Estimated by a model fitted to DFT

Task: estimate the ML-estimated r2SCAN+rVV10 result for the F-43m GaN (110)/Pnma GdScO3 (001) interface.
Answer: work of separation 2.4 J/m²

Q: What does ML-estimated r2SCAN+rVV10 give for the P6_3/mmc Co (10-10)/Ibam SiSe2 (110) interface (remark: this method failed a lab check: work of separation)?
A: The work of separation is 0.8 J/m².

Task: estimate the ML-estimated r2SCAN+rVV10 result for P-3m1 SiTe2(10-10) on Fm-3m LiI(111) (remark: this method failed a lab check: work of separation).
Answer: work of separation 0.23 J/m²

Task: estimate the ML-estimated r2SCAN+rVV10 result for the P4_2/n Nb3Si (100)/Cmcm BaPd (111) interface.
Answer: work of separation 2.06 J/m²

Task: estimate the ML-estimated r2SCAN+rVV10 result for the Pm-3m YPt3 (100)/P6_3/mmc Ru (10-10) interface.
Answer: work of separation 4.42 J/m²

Q: What does ML-estimated r2SCAN+rVV10 give for the Fm-3m LaSe (100)/I4_1/amd WB (112) interface?
A: The work of separation is 2.17 J/m².

Task: estimate the ML-estimated r2SCAN+rVV10 result for the I4/mcm W2B (101)/I4/mmm SrGa4 (103) interface.
Answer: work of separation 3.14 J/m²

Q: What does ML-estimated r2SCAN+rVV10 give for the P6_3/mmc VP (10-10)/P4/mbm YB4 (001) interface?
A: The work of separation is 2.37 J/m².

Task: estimate the ML-estimated r2SCAN+rVV10 result for the Pnnm Pd2B (110)/P-3m1 Ac2O3 (0001) interface (remark: this method failed a lab check: work of separation).
Answer: work of separation 1.5 J/m²

Task: estimate the ML-estimated r2SCAN+rVV10 result for the P-6m2 LiPd (10-10)/Fm-3m SrO (100) interface (remark: this method failed a lab check: work of separation).
Answer: work of separation 1.02 J/m²

Task: estimate the ML-estimated r2SCAN+rVV10 result for the P6/mmm MgB2 (10-11)/P4/mmm TaRu (101) interface.
Answer: work of separation 4.56 J/m²

Q: What does ML-estimated r2SCAN+rVV10 give for the C2/m Ni3Sn4 (100)/P4/mmm CuAu (001) interface?
A: The work of separation is 3.17 J/m².

Q: What does ML-estimated r2SCAN+rVV10 give for Pm-3n V3Sb(110) on P63/mmc MoSe2(0001) (remark: this method failed a lab check: work of separation)?
A: The work of separation is 1.99 J/m².

Q: What does ML-estimated r2SCAN+rVV10 give for the Fm-3m KH (110)/P2_1/c Ca3WO6 (001) interface?
A: The work of separation is 0.79 J/m².

Task: estimate the ML-estimated r2SCAN+rVV10 result for the I4/mmm In (101)/P4/nmm SrHBr (001) interface (remark: this method failed a lab check: work of separation).
Answer: work of separation 0.24 J/m²

Q: What does ML-estimated r2SCAN+rVV10 give for Pb (111) deposited on AlF3 (11−20) (rhombohedral trifluoride type) (remark: this method failed a lab check: a work of adhesion's change between two substrates)?
A: The work of separation is 0.24 J/m².

Q: What does ML-estimated r2SCAN+rVV10 give for the P2_1/m ZrTe3 (10-1)/Pm-3m MgPd (110) interface?
A: The work of separation is 1.55 J/m².

Task: estimate the ML-estimated r2SCAN+rVV10 result for the Fm-3m CaO (100)/F-43m ThNiSn (100) interface.
Answer: work of separation 0.79 J/m²

Task: estimate the ML-estimated r2SCAN+rVV10 result for the Pnma Co2Si (100)/Pm-3m LaMg (100) interface.
Answer: work of separation 3.8 J/m²

Q: What does ML-estimated r2SCAN+rVV10 give for the Fm-3m Ir (100)/R-3m NaYS2 (10-14) interface (remark: this method failed a lab check: work of separation)?
A: The work of separation is 1.72 J/m².

Task: estimate the ML-estimated r2SCAN+rVV10 result for the Fm-3m Ag (110)/P6_3/mcm Zr5Al3C (10-10) interface.
Answer: work of separation 2.52 J/m²

Task: estimate the ML-estimated r2SCAN+rVV10 result for P63/mmc SrIn2P2(0001) on Pnma Sr3SiO(100).
Answer: work of separation 1.37 J/m²

Q: What does ML-estimated r2SCAN+rVV10 give for the I4/mcm Hf2Si (211)/Pm-3m TbHg (110) interface?
A: The work of separation is 2.62 J/m².

Q: What does ML-estimated r2SCAN+rVV10 give for the I4/mcm Mo2B (001)/I-42d CaGeN2 (001) interface (remark: this method failed a lab check: work of separation)?
A: The work of separation is 3.59 J/m².

Q: What does ML-estimated r2SCAN+rVV10 give for the P6_3/mmc Ti3SiC2 (0001)/Im-3m Na (111) interface?
A: The work of separation is 1.38 J/m².

Task: estimate the ML-estimated r2SCAN+rVV10 result for Pm-3m TiTc(100) on I41md NbAs(101).
Answer: work of separation 4.5 J/m²

Q: What does ML-estimated r2SCAN+rVV10 give for the P-6m2 ZrTe (10-11)/Fd-3m YNi2 (100) interface?
A: The work of separation is 2.81 J/m².

Task: estimate the ML-estimated r2SCAN+rVV10 result for the Aem2 Bi2TeO5 (100)/Pm-3m K3OI (100) interface.
Answer: work of separation 1.04 J/m²

Task: estimate the ML-estimated r2SCAN+rVV10 result for the Fd-3m LaPt2 (111)/Pm-3m VIr3 (110) interface.
Answer: work of separation 3.97 J/m²

Q: What does ML-estimated r2SCAN+rVV10 give for the Pa-3 RuSe2 (100)/F-43m AlSb (100) interface?
A: The work of separation is 1.72 J/m².

Q: What does ML-estimated r2SCAN+rVV10 give for P63/mmc Hf(10-11) on Cmcm ScSi(010)?
A: The work of separation is 2.55 J/m².

Task: estimate the ML-estimated r2SCAN+rVV10 result for Ir (111) deposited on VC (001) (rock salt type) (remark: this method has passed no lab check, and failed one on pairs that react).
Answer: work of separation 3.09 J/m²